# Learned estimates of DFT results for materials that may not exist

* Ca4ZrBe4Cr3Ge8 [Cmcm]: ML-r2SCAN plasma frequency 1.90 eV
* cobalt tungsten germanide (Co4W3Ge2) [C2/m]: ML-r2SCAN plasma frequency 2.58 eV
* amorphous Zr51Ti36Nb13 oxide: ML-r2SCAN+rVV10 (remark: a learned potential made the glass) energy of formation ΔEf -3.42 eV atom⁻¹
* C12H19NOZn [P-1]: ML-r2SCAN+rVV10 hole mass 8.4 mₑ
* Cs3NaP2O7 [C2221], (010) surface, from the bulk band edges: ML-r2SCAN valence band maximum below the vacuum level 4.30 eV
* a-Si14.8Al11.9B10.4O63: ML-r2SCAN with HSE06's shift (remark: a learned potential made the glass; this method failed a lab check) estimated Tauc gap energy ET 6.91 eV
* Ru12Ir6Co6NbMn2 [Pmc21]: ML-r2SCAN B0 273 GPa
* amorphous Al64Cu30Y6 oxide: ML-r2SCAN+rVV10 (remark: a learned potential made the glass) tensile modulus 129 GPa